Machine-learning estimates, not calculations

ML-estimated HSE06 hybrid DFT predicts that a Sc atom occupying a B lattice site adjacent to a P atom occupying a N lattice site (Sc_B–P_N) in h-BN (P6_3/mmc) has a binding energy of the complex for P_N (q = +1) + Sc_B (q = +1) → (P_N-Sc_B) (q = +2) (positive means attraction) of 1.97 eV.

ML-HSE06 hybrid DFT gives interstitial O adjacent to a Sn atom occupying an Al lattice site (O_i–Sn_Al) in sapphire (Al2O3) (remark: shallow levels aren't counted) a (2+/+) double donor level above the valence band of 0.89 eV.

surrogate HSE06 hybrid DFT predicts that interstitial Ge adjacent to a substitutional Cl atom (Ge_i–Cl_Ge) in Ge has a binding energy of the complex for neutral defects (positive means attraction) of 2.53 eV.

estimated HSE06 hybrid DFT predicts that P on W's site next to Sn on W's site in 2H-WS2 (P63/mmc) has a binding energy of the complex for P_W (q = -1) + Sn_W (q = -1) → (P_W-Sn_W) (q = -2) (positive means attraction) of -0.13 eV.